A fitted model's guesses for possibly hypothetical materials (not simulated directly)

When 2L-CaSe₃ is calculated with ML-r²SCAN+rVV10 (remark: this method failed a lab check), the W_sep is 0.33 J/m^2.
We ran an ML model of a learned potential on melt-quenched amorphous Si₀.₇₃Ti₀.₁₆Sr₀.₁₁O₁.₈₉ and found that its dens. is 2.6 g cm⁻³.
We ran ML-r²SCAN+rVV10 on melt-quenched amorphous La₀.₆₆Ta₀.₂₂Al₀.₁Hf₀.₀₂O₁.₇₃ (remark: a learned potential made the glass) and found that its ΔEf is -3.6 eV/atom.
When C20H18Br4Cl2I2N2O2 [P-1] is calculated with ML-HSE06, the predicted band-gap energy is 3.8 eV.
When a Pd(001) coating on antifluorite-structured Na₂O(110) is calculated with ML-r²SCAN+rVV10 (remark: this method failed a lab check), the ideal work of separation is 1.3 J/m^2.
When amorphous Si67B18La8P7 oxide is calculated with ML-r²SCAN+rVV10 (remark: a learned potential made the glass), the ΔEf is -2.9 eV/atom.
We ran ML-r²SCAN+rVV10 with HSE06 band edges on AlSb(110) [F-43m] on top of SiO₂(110) [I-42d], lattice match 2 and found that its VBO (AlSb − SiO₂) is 4.4 eV.
We ran ML-r²SCAN+rVV10 on amorphous Hf48Si7Te29Se16 (remark: a learned potential made the glass) and found that its ΔEf is -0.8 eV/atom.
We ran ML-r²SCAN+rVV10 on rhombohedral TlVI [R-3m, No. 166] and found that its direction-averaged phonon thermal conductivity of the isotopically pure crystal at 300 K from the Boltzmann transport equation with r2SCAN is 2.0 W/(m K).
When ZnSnAs₂(100) [I-42d] with a Ru(10-10) [P6₃/mmc] overlayer is calculated with ML-r²SCAN+rVV10 (remark: this method failed a lab check), the ideal work of separation is 3.0 J/m^2.
We ran ML-r2SCAN on Ca6N3HCl2 [P-3m1] and found that its hole effective mass is 11 m_e.
We ran ML-r2SCAN on rhombohedral Ti₂Pd₂AuZn₂ [R-3m, No. 166] and found that its Drude plasma energy ħΩ_p is 3.2 eV.
When a (111)-oriented surface of orthorhombic K₂TbCl₅ [Pnma, No. 62] is calculated with ML-r²SCAN+D4 (remark: 4f levels left out), the VBM depth below vacuum is 6.9 eV.
When triclinic Be₃Al₂Si₆Sb₇P [P-1, No. 2] is calculated with ML-HSE06, the predicted band-gap energy is 1.0 eV.
When Sn replacing In (Sn_In) in orthorhombic CaIn₂S₄ [Cccm, No. 66] is calculated with ML-r²SCAN with HSE06 band edges (remark: further charges may be stable), the E(0/+) - E_VBM is 2.3 eV.
We ran ML-r²SCAN+U on orthorhombic CuMgF₄ [Cmmm, No. 65] (remark: without LO-TO splitting) and found that its top zone-centre optical mode is 551 cm-1.